Values estimated by a neural network for materials that may not exist

ML-HSE06 run on Cu3NiO(PO4)2 (P21/c) finished: estimated electronic band gap = 3.5 eV
ML-r2SCAN+rVV10 with HSE06 band edges run on single-layer GaS/Pd(100) (remark: this method failed a lab check) finished: n-type barrier height = 1.1 eV
ML-r²SCAN run on Ta (Im-3m), dilute Sc solute finished: dissolution energy from the elemental solute = 0.9 eV
ML-r2SCAN+rVV10 run on CdAg3TeP3Se9 (C2/m) finished: formation energy per atom = -0.1 eV per atom
ML-r²SCAN run on Ba3Y2Zr2Si16N28 (Pm), neutral nitrogen-site vacancy, N-rich conditions finished: E_f = 4.0 eV
ML-r2SCAN+rVV10 run on orthorhombic PtSi(100)/hexagonal Cr2AlC(0001) stack (remark: this method failed a lab check) finished: ideal work of separation (W_sep) = 4.5 J m⁻²
ML-HSE06 run on ordered CuInSb2Te0.5S4.5 (P1) finished: estimated electronic band gap = 1.6 eV
ML-r²SCAN run on crystalline NbW electrode on a-ZrO2 (remark: a learned potential made the glass; this method failed a lab check) finished: effective work function = 3.8 eV
ML-r²SCAN run on CoSi4 (P3_121), (01-12) surface finished: workfunction = 4.7 eV
ML-r²SCAN run on ZnAl2SnN4 (I-42m) finished: ε_elec from r2SCAN = 5.3
ML-r2SCAN+U run on Rb2Mn(CO3)(PO4) (P2_1/m) finished: me* = 3 m_e
ML-r2SCAN+rVV10 run on Ga3AsTe2Se (Cm) finished: formation energy per atom = -0.4 eV per atom
an ML model of a calculation of effective masses (r2SCAN on HSE06+D3's structure, without spin-orbit coupling) run on Li7Ta7Ge3W7N32 (C2/c) finished: average effective mass of holes = 1.7 m_e
ML-r²SCAN run on PtSn deposited on InAlAs2(001) finished: γ_int = 0.8 J m⁻²
ML-r²SCAN run on NdCuOSe (P4/nmm), single Cu ↔ Nd site swap, charge: 0 finished: close anti-site pair energy = 6.1 eV
ML-r²SCAN run on amorphous SiO2/HfO2 gate stack with 75% Ca–25% P oxide dipole layer (remark: a learned potential made the glass; this method failed a lab check; the HfO2 is largely crystalline) finished: threshold voltage shift ΔVth = -0.71 V